Values estimated by a neural network for possibly hypothetical materials (not first-principles results)

TlIO3 (Pmn21) was studied in ML-r²SCAN, where its electronic permittivity by r2SCAN equals 4.3. Within ML-r2SCAN+rVV10, monoclinic AgTeS2O8 (C2/m) is found to have a bulk modulus of 35 GPa.